Neural-network predictions (not simulated directly).

According to ML-r²SCAN, strontium nickel sulfide (Sr2NiS3) (space group Pnma, orthorhombic) has a heat capacity per unit mass at constant volume and 298 K of 0.423 J/g·K.
According to ML-r²SCAN, the V-Zn compound V7Zn (space group R-3m, rhombohedral) has a heat capacity per unit mass at constant volume and 298 K of 0.432 J/g·K.
At the ML-r2SCAN+rVV10 level, C10H24Cl3CuN (space group P-1) shows a heat capacity per unit mass at constant volume and 298 K of 1.02 J/g·K.
According to ML-r²SCAN, IrSi2Sr3 (space group P321, trigonal) has a heat capacity per unit mass at constant volume and 298 K of 0.278 J/g·K.
According to ML-r²SCAN, the Y-Al-Pb compound Y5Al3Pb4 (space group P4/mbm, tetragonal) has a heat capacity per unit mass at constant volume and 298 K of 0.214 J/g·K.
At the ML-r²SCAN level, cobalt tin germanide (CoSn5Ge) (space group I41/acd, tetragonal) shows a heat capacity per unit mass at constant volume and 298 K of 0.232 J/g·K.
According to ML-r2SCAN+rVV10, TaBr4F (space group I-4) has a heat capacity per unit mass at constant volume and 298 K of 0.268 J/g·K.
According to ML-r2SCAN+rVV10, AsCs2S6SnTi (space group P212121, orthorhombic) has a heat capacity per unit mass at constant volume and 298 K of 0.361 J/g·K.
According to ML-r²SCAN, Mn7O16Si (space group Cm, monoclinic) has a heat capacity per unit mass at constant volume and 298 K of 0.596 J/g·K.
At the ML-r2SCAN+rVV10 level, AlAsGaSb (space group R3m, rhombohedral) shows a heat capacity per unit mass at constant volume and 298 K of 0.312 J/g·K.
According to ML-r2SCAN+U+rVV10, F24Ge4Mn2Re3 (space group Pnc2, orthorhombic) has a heat capacity per unit mass at constant volume and 298 K of 0.484 J/g·K.
According to ML-r²SCAN, cobalt indium hydride (Co3InH) (space group P63/mmc, hexagonal) has a heat capacity per unit mass at constant volume and 298 K of 0.341 J/g·K.
According to ML-r²SCAN, rubidium calcium oxide (Rb2CaO2) (space group I4/mmm, tetragonal) has a heat capacity per unit mass at constant volume and 298 K of 0.467 J/g·K.
According to ML-r²SCAN, Ag12AsCr2Mn5O23 (space group I41/amd, tetragonal) has a heat capacity per unit mass at constant volume and 298 K of 0.402 J/g·K.
According to ML-r²SCAN, NbAl2GaBN5 (space group P1) has a heat capacity per unit mass at constant volume and 298 K of 0.536 J/g·K.
According to ML-r²SCAN, S4Se3Y8 (space group C2/m, monoclinic) has a heat capacity per unit mass at constant volume and 298 K of 0.333 J/g·K.
According to ML-r2SCAN+rVV10, manganese niobium selenide (Mn2NbSe6) (space group C2/m, monoclinic) has a heat capacity per unit mass at constant volume and 298 K of 0.318 J/g·K.
According to ML-r²SCAN, calcium gadolinium oxide (CaGd2O4) (space group Cmcm, orthorhombic) has a heat capacity per unit mass at constant volume and 298 K of 0.347 J/g·K.
At the ML-r2SCAN+rVV10 level, Al3Ca2Cs3Se10Ti (space group I4/mcm, tetragonal) shows a heat capacity per unit mass at constant volume and 298 K of 0.316 J/g·K.
According to ML-r2SCAN+U, barium chromium oxide (Ba3Cr2O6) (space group I4/mmm, tetragonal) has a heat capacity per unit mass at constant volume and 298 K of 0.380 J/g·K.
At the ML-r²SCAN level, titanium carbide (TiC) (space group P63/mmc, hexagonal) shows a heat capacity per unit mass at constant volume and 298 K of 0.585 J/g·K.
At the ML-r²SCAN level, Ba2Ge3O8 (space group C2/m, monoclinic) shows a heat capacity per unit mass at constant volume and 298 K of 0.399 J/g·K.
At the ML-r²SCAN level, platinum germanide (PtGe) (space group P63/mmc, hexagonal) shows a heat capacity per unit mass at constant volume and 298 K of 0.179 J/g·K.
According to ML-r²SCAN, La2O(ZrN2)2 (space group C2/c) has a heat capacity per unit mass at constant volume and 298 K of 0.344 J/g·K.